Estimated by a model fitted to DFT

Compound & Theory & Remark & Work of separation [J/m²] \\
\hline
Fm-3m ZrC(100) deposited on Cmcm Ta3N5(110) & ML-r2SCAN+rVV10 & this method failed a lab check: work of separation & 1.63 \\
P6_3/mcm Sc5Si3(10-10) deposited on P-4m2 AlInP2(100) [zincblende (110)] & ML-r2SCAN+rVV10 & this method failed a lab check: work of separation & 2.19 \\
RuAl(110) on Sc-ended ScB2(0001) (aluminium diboride structure) & ML-r2SCAN+rVV10 & this method has passed no lab check, and failed one on pairs that react & 3.94 \\
Im-3m Cs(110) deposited on I-42d CuAlS2(101) & ML-r2SCAN+rVV10 & this method failed a lab check: work of separation & 0.88 \\
P6_3/mmc Re(0001) deposited on P6_3/mmc MnSb(10-10) & ML-r2SCAN+rVV10 & - & 2.66 \\
CuPd(110)/B-ended VB2(0001) stack & ML-r2SCAN+rVV10 & this method has passed no lab check, and failed one on pairs that react & 3.78 \\
P42/mnm RuO2(110) on Pm-3m SrTiO3(100) & ML-r2SCAN+rVV10 & this method failed a lab check: work of separation & 1.58 \\
Fm-3m Co(111) deposited on Pnma IrGe(101) & ML-r2SCAN+rVV10 & - & 3.66 \\
Cmm2 V2MoO8(010) deposited on P-6m2 GaSe(0001) & ML-r2SCAN+rVV10 & - & 0.23 \\
I4/mmm Hf3Te2(001) deposited on P4/mbm RbAlF4(100) & ML-r2SCAN+rVV10 & this method failed a lab check: work of separation & 0.25 \\
Fd-3m LuRh2(111) deposited on Pnma SnS(100) & ML-r2SCAN+rVV10 & this method failed a lab check: work of separation & 1.85 \\
I4_1/a BaWO4(101) deposited on P6_3/mmc WSe2(0001) & ML-r2SCAN+rVV10 & - & 0.29 \\